{"formula": "Ge3 Na2 O8 Zn1", "sg": "P1", "xc": "ML-DFT-HSE06", "ion-clamped dielectric constant": 2.7}
{"formula": "Fe1 S3 Sc1", "sg": "I4₁/acd", "xc": "ML-DFT-HSE06", "ion-clamped dielectric constant": 8}
{"formula": "Al4 Ca3 Ga2 S8 Te4", "sg": "Pmn2₁", "xc": "ML-DFT-r2SCAN", "r2SCAN electronic dielectric constant": 5.4}
{"formula": "Lu2 O7 Si2", "sg": "P4₃2₁2", "xc": "ML-DFT-r2SCAN", "r2SCAN electronic dielectric constant": 3.3}
{"formula": "Cd2Ti3O8", "sg": "C2/m", "xc": "ML-DFT-r2SCAN", "ion-clamped dielectric constant": 5.1}
{"formula": "BaMgAsF", "sg": "P4/nmm", "xc": "ML-DFT-r2SCAN", "ion-clamped dielectric constant": 5.5}
{"formula": "Ba1 Sb4 Zn1", "sg": "F222", "xc": "ML-r2SCANh", "ion-clamped dielectric constant": 15}
{"formula": "TlCaZrF7", "sg": "Cmcm", "xc": "ML-r2SCAN+U and HSE06", "ion-clamped dielectric constant": 2.5}
{"formula": "B2 Li3 O6 Sc1", "sg": "P2₁/c", "xc": "ML-DFT-HSE06", "ion-clamped dielectric constant": 2.8}
{"formula": "Mg8Co5O16", "sg": "P1", "xc": "ML-DFT-HSE06", "ion-clamped dielectric constant": 4.5}
{"formula": "Cl1 Hg2 Na1 O2", "sg": "P6₂22", "xc": "ML-DFT-HSE06", "ion-clamped dielectric constant": 3.8}
{"formula": "KPaSCl4", "sg": "Pnma", "xc": "ML-HSEsol", "ion-clamped dielectric constant": 3.2}
{"formula": "Al2 O13 Ti5", "sg": "I4̄", "xc": "ML-DFT-r2SCAN", "r2SCAN electronic dielectric constant": 5.3}
{"formula": "KClF6", "sg": "R-3", "xc": "ML-DFT-HSE06", "ion-clamped dielectric constant": 2.5}
{"formula": "LiSAg", "sg": "P213", "xc": "ML-DFT-r2SCAN", "r2SCAN electronic dielectric constant": 6.1}
{"formula": "Ga1 O5 Ti1 Y1", "sg": "Pbam", "xc": "ML-DFT-HSE06", "ion-clamped dielectric constant": 4.2}
{"formula": "Al1 P1 S1 Zn1", "sg": "R3m", "xc": "ML-DFT-r2SCAN", "r2SCAN electronic dielectric constant": 6.4}
{"formula": "Cr1 La1 Lu1 N4", "sg": "I4̄3m", "xc": "ML-DFT-HSE06", "ion-clamped dielectric constant": 8.0}
{"formula": "Ba2 Br1 H3 O6", "sg": "P6̄2m", "xc": "ML-DFT-r2SCAN", "ion-clamped dielectric constant": 2.9}
{"formula": "Ni3 Sb3 Sc1 Y2", "sg": "P1̄", "xc": "ML-DFT-r2SCAN", "r2SCAN electronic dielectric constant": 18}
{"formula": "Rb4PaU3S12", "sg": "Im-3m", "xc": "ML-DFT-r2SCAN", "r2SCAN electronic dielectric constant": 9}
{"formula": "La1 O4 Ta1", "sg": "Pnc2", "xc": "ML-DFT-HSE06", "ion-clamped dielectric constant": 4.4}
{"formula": "ErCl3", "sg": "C2/m", "xc": "ML-r2SCAN and r2SCAN+rVV10", "ion-clamped dielectric constant": 2.8}
{"formula": "Ca2 Hf9 K3 Na9 O26", "sg": "P2/m", "xc": "ML-HSE06, on the structure from r2SCAN", "optical dielectric constant ε∞ calculated with HSE06": 3.2}